Machine-learning estimates, not calculations

With ML-estimated r2SCAN+rVV10, we obtain for Al(111) on TaN(10−11) (ε-TaN structure) (remark: this method has passed no lab check, and failed one on pairs that react) an interfacial cleavage energy of 2.51 J m⁻².

Calculations on a Pm-3m YZn(100)/Pm-3m PdCu3(100) junction with ML-estimated r2SCAN+rVV10 yield a work of separation (WoS) of 3.72 J m⁻².